These calculated values have been blurred a little, so none is exact

monoclinic HfO2, N_O-Si_Hf complex by approximate HSE06 (remark: N_O–Si_Hf(+4) has rearranged away from the named sites) → complex binding energy for total charge +4 2.77 eV
4H-SiC, Be on Si's site next to P on C's site by approximate HSE06 → binding energy with the Fermi level at the conduction band's bottom 2.1 eV